formula	functional	remark	electron barrier from the first layer into the second [eV]
In0.6875Al0.3125As/In0.25Al0.75As0.5625Sb0.4375 on GaAs(001)	ML-HSE06+SOC	this method failed a lab check	0.28
InGaAs (75% In)/Cd$_{0.0625}$Zn$_{0.9375}$Se$_{0.125}$Te$_{0.875}$, coherently strained to (110)-oriented CdS$_{0.625}$Se$_{0.375}$	ML-HSE06+SOC	this method failed a lab check	1.35
GaAs/Cd$_{0.375}$Mg$_{0.625}$S$_{0.75}$Se$_{0.25}$, coherently strained to (001)-oriented Ge	ML-HSE06+SOC	this method failed a lab check	0.01
GaP/Ge0.96875Sn0.03125 on GaP(001)	ML-HSE06+SOC	this method failed a lab check	-0.30
Hg0.625Zn0.375Te/Hg0.6875Zn0.3125Se0.0625Te0.9375 on GaSb(001)	ML-HSE06+SOC	this method failed a lab check	-0.18
Al0.5625Ga0.4375As/In0.0625Ga0.9375As on ZnSe(001)	ML-HSE06+SOC	this method failed a lab check	-0.41
InGaAs (87.5% In)/GaAsSb (50% Sb), coherently strained to (001)-oriented InP	ML-HSE06+SOC	this method failed a lab check	0.62
In0.1875Ga0.8125P/In0.25Al0.75As on GaP(001)	ML-HSE06+SOC	this method failed a lab check	-0.46
Al$_{0.6875}$Ga$_{0.3125}$As$_{0.875}$Sb$_{0.125}$/MgS$_{0.5}$Se$_{0.375}$Te$_{0.125}$, coherently strained to (110)-oriented In$_{0.5625}$Ga$_{0.4375}$P	ML-HSE06+SOC	this method failed a lab check	0.02
Si/AlAsSb (31.25% Sb), coherently strained to (001)-oriented ZnSe	ML-HSE06+SOC	this method failed a lab check	0.49
Al$_{0.3125}$Ga$_{0.6875}$As$_{0.0625}$P$_{0.9375}$/InAlP (12.5% In), coherently strained to (001)-oriented InP	ML-HSE06+SOC	this method failed a lab check	-0.02
In$_{0.25}$Ga$_{0.75}$As$_{0.6875}$Sb$_{0.3125}$/In$_{0.375}$Al$_{0.5625}$Ga$_{0.0625}$As$_{0.9375}$P$_{0.0625}$, coherently strained to (001)-oriented Zn$_{0.25}$Cd$_{0.3125}$Mg$_{0.4375}$S$_{0.75}$Se$_{0.25}$	ML-HSE06+SOC	this method failed a lab check	0.36
MgTe/Hg0.0625Cd0.9375Te on In0.125Al0.875Sb(001)	ML-HSE06+SOC	this method failed a lab check	-1.08
AlGaAs (31.25% Al)/InGaP (93.75% In), coherently strained to (001)-oriented AlAs	ML-HSE06+SOC	this method failed a lab check	-0.39
In0.8125Ga0.1875As/Zn0.375Cd0.625S on InP(001)	ML-HSE06+SOC	this method failed a lab check	0.44
AlAs0.5Sb0.5/GaAs0.1875Sb0.8125 on In0.25Ga0.75As(001)	ML-HSE06+SOC	this method failed a lab check	0.08
In$_{0.125}$Ga$_{0.875}$As$_{0.5625}$P$_{0.4375}$/InGaAs (31.25% In), coherently strained to (001)-oriented GaAs	ML-HSE06+SOC	this method failed a lab check	-0.40
MgS/InGaP (12.5% In), coherently strained to (001)-oriented GaAs	ML-HSE06+SOC	this method failed a lab check	-0.41
CdSe/InAlSb (25% In), coherently strained to (001)-oriented InAs	ML-HSE06+SOC	this method failed a lab check	1.23
ZnCdSe (31.25% Zn)/Al$_{0.625}$Ga$_{0.375}$As$_{0.3125}$Sb$_{0.6875}$, coherently strained to (001)-oriented In$_{0.25}$Al$_{0.75}$As	ML-HSE06+SOC	this method failed a lab check	0.90
GaP0.625Sb0.375/Zn0.5625Cd0.4375Se0.75Te0.25 on Zn0.875Cd0.125Se(001)	ML-HSE06+SOC	this method failed a lab check	-0.45
SiGe (87.5% Ge)/SiGe (34.375% Ge), coherently strained to (001)-oriented Si	ML-HSE06+SOC	this method failed a lab check	-0.22
In$_{0.6875}$Al$_{0.125}$Ga$_{0.1875}$As/AlAs, coherently strained to (001)-oriented GaAs$_{0.75}$Sb$_{0.25}$	ML-HSE06+SOC	this method failed a lab check	0.55
In$_{0.875}$Al$_{0.125}$As$_{0.3125}$P$_{0.6875}$/InAlAs (43.75% In), coherently strained to (001)-oriented GaAs	ML-HSE06+SOC	this method failed a lab check	0.33
Ge/In0.4375Al0.5Ga0.0625P on GaAs(110)	ML-HSE06+SOC	this method failed a lab check	0.14
AlAs/ZnMgS (25% Zn), coherently strained to (001)-oriented GaAs	ML-HSE06+SOC	this method failed a lab check	0.10
In$_{0.1875}$Al$_{0.8125}$As$_{0.5625}$P$_{0.4375}$/GaAsP (43.75% P), coherently strained to (001)-oriented GaAs	ML-HSE06+SOC	this method failed a lab check	0.18
InGaAs (56.25% In)/In$_{0.875}$Ga$_{0.125}$As$_{0.375}$P$_{0.625}$, coherently strained to (001)-oriented In$_{0.875}$Ga$_{0.125}$P	ML-HSE06+SOC	this method failed a lab check	0.15
AlAsP (68.75% P)/AlAs, coherently strained to (001)-oriented GaAs	ML-HSE06+SOC	this method failed a lab check	0.32
In0.5Ga0.5As/In0.25Al0.75P on Al0.5625Ga0.4375P(001)	ML-HSE06+SOC	this method failed a lab check	0.11
GaSb/In$_{0.5625}$Ga$_{0.4375}$As$_{0.9375}$Sb$_{0.0625}$, coherently strained to (110)-oriented InAs	ML-HSE06+SOC	this method failed a lab check	-1.01
In$_{0.25}$Al$_{0.75}$As$_{0.3125}$Sb$_{0.6875}$/InAlSb (6.25% In), coherently strained to (001)-oriented In$_{0.5}$Ga$_{0.5}$Sb	ML-HSE06+SOC	this method failed a lab check	0.24